Surrogate-model predictions

We ran estimated r2SCAN+rVV10 on Ni3Sn4(100) on Sm2O2Se(01-11) (remark: this method failed a lab check: work of separation) and found that its work of separation W_sep is 1.3 J/m2.